Estimates, from a fitted model

Yb(SbO2)2? ML-estimated bandgap is 1.74 eV.

TlSnPS4? ML-estimated bandgap is 2.09 eV.

intermetallic CsCu? ML-estimated bandgap is 2.80 eV.

SrAl2As2? ML-estimated Debye temperature θ_D is 254 K.

Eu2Ge2O7 (C2/m)? ML-estimated thermal conductivity is 3.51 W/(m K).

the zirconium tin antimonide Zr6SnSb2? ML-estimated bulk modulus is 115 GPa.

Hg3PH12Br11N4? ML-estimated index of refraction is 1.91.

Rb3Ti1.92Te0.08Br9? ML-estimated bulk modulus is 8.7 GPa.